Estimates from a network trained on simulations

Within an ML model of a dielectric-dependent hybrid + spin-orbit coupling, the junction between β-In₀.₅Al₁.₅O₃ and β-AlGa₀.₇₅In₀.₂₅O₃, pseudomorphic on β-Al₁.₂₅Ga₀.₇₅O₃(2̄01) (remark: this method failed a lab check) is found to have a valence band offset E_v(β-Al₁.₅In₀.₅O₃) − E_v(β-AlIn₀.₂₅Ga₀.₇₅O₃) of 0.03 eV.
Within an ML model of a dielectric-dependent hybrid + spin-orbit coupling, the junction between CaSnO₃ and PbGe₀.₇₅Zr₀.₂₅O₃, pseudomorphic on SrTiO₃(001) (remark: this method failed a lab check) is found to have a valence band offset E_v(CaSnO₃) − E_v(PbZr₀.₂₅Ge₀.₇₅O₃) of -1.57 eV.